{"formula": "amorphous Sr51Al32Ta17 oxide", "xc": "ML-r²SCAN+rVV10", "remark": "a learned potential made the glass", "ΔE_form [eV atom⁻¹]": -3.25}
{"formula": "a-Si28Zr7O55.3N9.8", "xc": "ML-r²SCAN+rVV10", "remark": "a learned potential made the glass", "ΔE_form [eV atom⁻¹]": -2.75}